Estimates, from a fitted model

For each compound: ML-estimated formation enthalpy [eV per atom]; ML-estimated bulk modulus B [GPa]; ML-estimated tensile modulus [gigapascals]
HoIO is -3.01 41 61
Al2GeO5 is -2.93 160 240
BaAs is -1.21 36 47.6
BaH4O2F2 is -2.06 34 43.7
Sm2N3 is -1.32 130 170
NaAg3NiO5 is -0.61 74 67
Be3Sn3F17 is -3.02 17 55
As5Sn3 is -0.08 51 71